Predictions of a model fitted to DFT for real and hypothetical materials (not calculations).

[ML-DFT-HSE06] Mg4O3S in Pm-3m: electronic dielectric constant = 3.6
[ML-r²SCAN and r²SCAN+rVV10] Al8InAs6P3 in P-3m1: electronic dielectric constant = 9
[ML-DFT-r2SCAN] CaLiO4P in P31c, no. 159: r2SCAN-calculated ε_inf = 2.6
[ML-DFT-r2SCAN] TaVIr2Si2 in Pm: r2SCAN-calculated ε_inf = 20